formula  functional  remark  static dielectric constant
amorphous In83Sn11Hf6 oxide  ML-r2SCAN meta-GGA  a learned potential made the glass  16.5
amorphous Si49Al32Au19 oxynitride with 48% N  ML-r2SCAN meta-GGA  a learned potential made the glass  9.4
amorphous Si0.51Al0.38La0.11O0.571N0.789  ML-r2SCAN meta-GGA  a learned potential made the glass  10.8
amorphous Sb41Ge14Se39S6  ML-r2SCAN meta-GGA  a learned potential made the glass  25.4
amorphous Nb15Se57S28  ML-r2SCAN meta-GGA  a learned potential made the glass  10.0
amorphous 26.6Y2O3–43.2HfO2–17.3La2O3–12.9TiO2 (mol%)  ML-r2SCAN meta-GGA  a learned potential made the glass  21.2
amorphous B72H28 (density 2.742 g/cm³)  ML-r2SCAN meta-GGA  a learned potential made the glass  13.9
amorphous Si61Ti23P16 oxide  ML-r2SCAN meta-GGA  a learned potential made the glass  5.66